Estimated by a model fitted to DFT

Q: What does ML-predicted r2SCAN+rVV10 give for cubic MgSe₂(100) with a cubic BaF₂(110) overlayer?
A: The work of interfacial separation is 0.55 J m-2.

Q: What does ML-predicted r2SCAN+rVV10 give for Pt₃Sn(111) in contact with NbC(110) (rock salt type) (remark: this method has passed no lab check, and failed one on pairs that react)?
A: The work of separation (WoS) is 3.83 J m-2.

Task: estimate the ML-predicted r2SCAN+rVV10 result for tetragonal Sr₄P₂O(001) with a tetragonal MoO₂(001) overlayer (remark: this method failed a lab check: work of separation).
Answer: work of interfacial separation 1.93 J m-2

Task: estimate the ML-predicted r2SCAN+rVV10 result for orthorhombic PdP₂O₆(010) with a CsCl-type LiTl(111) overlayer (remark: this method failed a lab check: work of separation).
Answer: work of interfacial separation 1.41 J m-2

Task: estimate the ML-predicted r2SCAN+rVV10 result for Ag(001) on YSi(111) (CrB structure) (remark: this method has passed no lab check, and failed one on pairs that react).
Answer: work of separation (WoS) 1.84 J m-2

Q: What does ML-predicted r2SCAN+rVV10 give for hexagonal Ti₅Si₃(10-10) with a cubic SrMg(111) overlayer?
A: The work of interfacial separation is 2 J m-2.

Q: What does ML-predicted r2SCAN+rVV10 give for B2 HoMg(100) with an orthorhombic Cu₃Ge(001) overlayer?
A: The work of interfacial separation is 2.73 J m-2.

Q: What does ML-predicted r2SCAN+rVV10 give for P42/n Hf3Ge(100) on Fm-3m LiCl(100) (remark: this method failed a lab check: work of separation)?
A: The work of interfacial separation is 0.71 J m-2.

Q: What does ML-predicted r2SCAN+rVV10 give for rhombohedral B₁₃C₂(01-15) with a tetragonal Pt₃Ge(211) overlayer?
A: The work of interfacial separation is 3.68 J m-2.

Q: What does ML-predicted r2SCAN+rVV10 give for loellingite FeAs₂(010) with a rhombohedral Sr₂NBr(0001) overlayer?
A: The work of interfacial separation is 0.39 J m-2.

Task: estimate the ML-predicted r2SCAN+rVV10 result for monoclinic LuTaO₄(11-1) with a cubic SiC₂N₄(100) overlayer.
Answer: work of interfacial separation 0.97 J m-2

Task: estimate the ML-predicted r2SCAN+rVV10 result for hexagonal Ta₃AlC₂(0001) with a tetragonal TiGa₃(001) overlayer.
Answer: work of interfacial separation 4.49 J m-2

Q: What does ML-predicted r2SCAN+rVV10 give for monoclinic BiSe₂(100) with a hexagonal V₂AlC(0001) overlayer (remark: this method failed a lab check: work of separation)?
A: The work of interfacial separation is 3.45 J m-2.

Q: What does ML-predicted r2SCAN+rVV10 give for orthorhombic InGaN₂(100) [wurtzite (11-20)] with an orthorhombic CaZrO₃(010) overlayer?
A: The work of interfacial separation is 2.55 J m-2.

Q: What does ML-predicted r2SCAN+rVV10 give for rock-salt TbTe(100) with an α-MoB(001) overlayer?
A: The work of interfacial separation is 1.92 J m-2.

Task: estimate the ML-predicted r2SCAN+rVV10 result for orthorhombic Ti₃B₄(001) with a L12 ThRh₃(111) overlayer.
Answer: work of interfacial separation 3.95 J m-2

Task: estimate the ML-predicted r2SCAN+rVV10 result for kesterite Cu₂ZnSnS₄(001) with an orthorhombic MoO₃(100) overlayer.
Answer: work of interfacial separation 0.7 J m-2

Task: estimate the ML-predicted r2SCAN+rVV10 result for P63/mmc Ti2GaN(0001) on Pm-3m SmRh(110).
Answer: work of interfacial separation 3.46 J m-2

Q: What does ML-predicted r2SCAN+rVV10 give for tetragonal InBi(001) with a cubic TiN(100) overlayer?
A: The work of interfacial separation is 0.69 J m-2.

Q: What does ML-predicted r2SCAN+rVV10 give for Pnma Co2Si(100) on I4/mmm In(101)?
A: The work of interfacial separation is 2.77 J m-2.

Q: What does ML-predicted r2SCAN+rVV10 give for hexagonal InN(10-10) with an orthorhombic NiGe(101) overlayer (remark: this method failed a lab check: work of separation)?
A: The work of interfacial separation is 1.98 J m-2.

Q: What does ML-predicted r2SCAN+rVV10 give for trigonal Sc₂C(0001) with a β′-NbRu(110) overlayer?
A: The work of interfacial separation is 3.45 J m-2.

Q: What does ML-predicted r2SCAN+rVV10 give for cubic ZnGa₂O₄(100) with a hexagonal LaSeF(10-10) overlayer?
A: The work of interfacial separation is 1.57 J m-2.

Q: What does ML-predicted r2SCAN+rVV10 give for rock-salt HoAs(100) with a cubic ZrIr₃(110) overlayer?
A: The work of interfacial separation is 3.1 J m-2.